Estimates for ideal, clean interfaces

We ran ML-predicted r2SCAN+rVV10 on HoRh(110) (Pm-3m)/TiAl(110) (P4/mmm) and found that its work of separation (WoS) is 2.93 J/m².
We ran ML-predicted r2SCAN+rVV10 on Sc2C(10-10) (P-3m1)/LaTaO4(001) (P21/c) (remark: this method failed a lab check: work of separation) and found that its work of separation (WoS) is 2.44 J/m².
We ran ML-predicted r2SCAN+rVV10 on Ni3Ge(111) (Pm-3m)/SrSn(010) (Cmcm) and found that its work of separation (WoS) is 1.67 J/m².
When IrO2(110) (P42/mnm)/TmOI(001) (P4/nmm) is calculated with ML-predicted r2SCAN+rVV10 (remark: this method failed a lab check: work of separation), the work of separation (WoS) is 0.44 J/m².
We ran ML-predicted r2SCAN+rVV10 on Co2MnSn(111) (Fm-3m)/BaSiO3(001) (P212121) (remark: this method failed a lab check: work of separation) and found that its work of separation (WoS) is 1.08 J/m².
When Pm-3m FeNi3(100) on I4/mcm Ni2B(211) is calculated with ML-predicted r2SCAN+rVV10, the work of separation (WoS) is 4.58 J/m².
When BaNbO3(100) (Pm-3m)/VFeSb(100) (F-43m) is calculated with ML-predicted r2SCAN+rVV10 (remark: this method failed a lab check: work of separation), the work of separation (WoS) is 2.21 J/m².
When CuAu3(111) (Pm-3m)/HfSe2(0001) (P-3m1) is calculated with ML-predicted r2SCAN+rVV10 (remark: this method failed a lab check: work of separation), the work of separation (WoS) is 0.65 J/m².
We ran ML-predicted r2SCAN+rVV10 on Sn(100) (I41/amd)/Ag2F(01-11) (P-3m1) and found that its work of separation (WoS) is 1.27 J/m².
We ran ML-predicted r2SCAN+rVV10 on Ba3SnO(100) (Pm-3m)/SrAgP(10-10) (P63/mmc) (remark: this method failed a lab check: work of separation) and found that its work of separation (WoS) is 0.95 J/m².
When a Cu3Au(111)/Zr-terminated SrZrO3(101) stack is calculated with ML-predicted r2SCAN+rVV10 (remark: this method failed a lab check: a work of adhesion's change between two substrates), the interfacial cleavage energy is 1.05 J/m².
When As(0001) (R-3m)/KBr(110) (Fm-3m) is calculated with ML-predicted r2SCAN+rVV10 (remark: this method failed a lab check: work of separation), the work of separation (WoS) is 0.24 J/m².
We ran ML-predicted r2SCAN+rVV10 on ZnWO4(010) (P2/c)/BaSe(100) (Fm-3m) and found that its work of separation (WoS) is 0.93 J/m².
When Pm-3n Mo3Ga(111) on P63mc CuI(10-10) is calculated with ML-predicted r2SCAN+rVV10 (remark: this method failed a lab check: work of separation), the work of separation (WoS) is 2.08 J/m².
We ran ML-predicted r2SCAN+rVV10 on SiTe2(01-11) (P-3m1)/CoSi2(111) (Fm-3m) and found that its work of separation (WoS) is 1.16 J/m².
When Pd3Te2(021) (Cmcm)/LuPd(100) (Pm-3m) is calculated with ML-predicted r2SCAN+rVV10, the work of separation (WoS) is 3.75 J/m².